Properties predicted by machine learning for known or invented materials.

When S on Cl's site in CuAlCl4 [P-42c] is calculated with ML-r²SCAN with HSE06 band edges (remark: further charges may be stable), the acceptor level (0/-1) above Ev is 2.1 eV.
We ran ML-DFT (r2SCAN) on a dilute Sn solute in Pd [Fm-3m] and found that its ΔH_sol (elemental solute reference) is -2.0 eV.